Q: What does ML-r2SCAN+rVV10 give for Co (0001)/MgSiN2 (010) (β-NaFeO2 structure)?
A: The vertical distance across the interface is 1.65 angstrom.